Surrogate-model predictions

Formula  Functional  Remark  W_sep [J/m2]
hexagonal WC(10-10)/tetragonal XeF₂(101) junction  ML-predicted r2SCAN+rVV10  this method failed a lab check: work of separation  0.5
B2 ErMg(110)/rock-salt ErAs(100) junction  ML-predicted r2SCAN+rVV10  -  1.8
Zr-terminated aluminium diboride-type ZrB₂(0001)–Pb(001) interface  ML-predicted r2SCAN+rVV10  this method has passed no lab check, and failed one on pairs that react  2.5
hexagonal Ta₄AlC₃(0001)/hexagonal Hf₅Ge₃(10-10) junction  ML-predicted r2SCAN+rVV10  -  4.3